Surrogate-model predictions

surrogate HSE06 predicts that Ca on Si's site next to P on Si's site in α-quartz SiO2 (remark: shallow levels aren't counted) has a transition level above valence band (-1/-3) of 7.46 eV.

surrogate HSE06 gives vacancy-assisted W on C sites (with V_C) carrying total charge -2 in SiC [P63mc] (4H) a diffusion barrier of 4.11 eV.

ML-estimated HSE06 gives zirconium substituting for aluminum beside a Mn_Al substitution in alpha-Al2O3 [R-3c] (remark: shallow levels aren't counted) a position of the +2/+1 level above the VBM of 1.72 eV.

ML-predicted HSE06 predicts that Zr on Hf's site next to interstitial Ni in monoclinic HfO2 (remark: shallow levels aren't counted) has a ε(+2/+1) referenced to the valence band edge of 2.24 eV.

surrogate HSE06 predicts that Ti on Ga's site next to interstitial Na in β-Ga2O3 [C2/m] has a binding energy of the +1 complex of 0.04 eV.

surrogate HSE06 gives Zr on Ga's site next to interstitial H in wurtzite GaN an energy lowering upon pairing, Zr_Ga(+1) + H_i(-1) → Zr_Ga–H_i(0) of 1.21 eV.

ML-estimated HSE06 predicts that one La atom in place of a host Zr atom with one As atom in place of a host Zr atom as its nearest neighbour in monoclinic ZrO2 has an energy released by the reaction As_Zr(+1) + La_Zr(0) → As_Zr–La_Zr(+1) of 0.77 eV.

ML-predicted HSE06 gives Ag on Hf's site next to Sb on Hf's site in HfZrO4 [Pc] (an ordered alloy) (remark: shallow levels aren't counted) a transition level for +2/+1 relative to the VBM of 0.39 eV.

ML-estimated r2SCAN gives the +1 state of Cr on interstitial sites in wurtzite AlN a long-range migration barrier of 2.15 eV.